Estimates, from a fitted model

compound | ML-estimated coefficient of linear thermal expansion [10⁻⁶/K]
KYW1.9S0.1O8 is 10.4
Mg0.12Ca11.88Be17O29 is 9.2
Zr2CO is 8.5
Ca9YFe3N10 is 12.0
Mg2AsO4OH is 8.7
PbSn6V10 is 11.5
Ir2MgBaO6 is 9.8
Al2SiS5 [Pnma] is 10.3
Ti3Cs3Te11 is 27.1
Ag(Mo3Te4)2 [R-3] is 13.9
Sb1.98P0.02O3 is 14.0
Nb2Ce is 6.4
TiZr0.2Si0.8F6 is 15.1
NdHO2 [Pnma] is 12.3
Au2Pr4O9 is 10.1
Na0.94Dy0.77Co0.23O2 is 13.4